Properties predicted by machine learning for real and hypothetical materials

LaGe/AlGaN2 (10-10) interface
functional: ML-r2SCAN with HSE06 band edges
remark: this method failed a lab check
ΦBn: 1.78 eV

YCu2/Si (111) interface, with segregated B
functional: ML-r2SCAN with HSE06 band edges
remark: this method failed a lab check
ΦBn: 0.40 eV

Ni4B3/AlGaN2 (0001) interface
functional: ML-r2SCAN with HSE06 band edges
remark: this method failed a lab check
ΦBn: 2.16 eV

RhTe/Ga2AsSb (001) interface
functional: ML-r2SCAN with HSE06 band edges
remark: this method failed a lab check
ΦBn: 0.24 eV

La3Sn7/CdTe (110) interface
functional: ML-r2SCAN with HSE06 band edges
remark: this method failed a lab check
ΦBn: -0.02 eV

TiRh3 on InAlAs2(001)
functional: ML-r2SCAN with HSE06 band edges
remark: this method failed a lab check
ΦBn: 0.62 eV

ZrVSi/AlGaN2 (0001) interface
functional: ML-r2SCAN with HSE06 band edges
remark: this method failed a lab check
ΦBn: 0.90 eV

PdSn4 on SiGe(110)
functional: ML-r2SCAN with HSE06 band edges
remark: this method failed a lab check
ΦBn: 0.84 eV